Machine-learning estimates, not calculations

corundum Al$_{2}$O$_{3}$, diffusion of the $\mathrm{P_{O}}$-$\mathrm{V_{O}}$ complex, q=+3 | ML-r²SCAN | migration barrier 2.45 eV
fluorite-type CaF$_{2}$, nitrogen interstitial migration, q=+3 | surrogate HSE | migration barrier 0.96 eV
GaSb, tungsten interstitial migration, q=0 | ML-estimated HSE | migration barrier 1.18 eV
3C-SiC, titanium interstitial migration, q=+2 | ML-r²SCAN | migration barrier 2.58 eV
tetragonal SrTiO$_{3}$, diffusion of the $\mathrm{As_{O}}$-$\mathrm{V_{O}}$ complex, q=+1 | ML-r²SCAN | migration barrier 1.39 eV
monoclinic HfO$_{2}$, ruthenium interstitial migration, q=0 | estimated r²SCAN | migration barrier 2.62 eV
orthorhombic YF$_{3}$, cobalt interstitial migration, q=+1 | ML-r²SCAN | migration barrier 1.03 eV
tetragonal ZrO$_{2}$, diffusion of the $\mathrm{Mn_{Zr}}$-$\mathrm{V_{Zr}}$ complex, q=-1 | ML-r²SCAN | migration barrier 3.3 eV